# Estimates from a network trained on simulations for real and hypothetical materials (not first-principles results)

Calculations on orthorhombic K₂TlTaS₄ (Fddd) with ML-DFT-HSE06 yield an estimated band gap of 3.4 eV.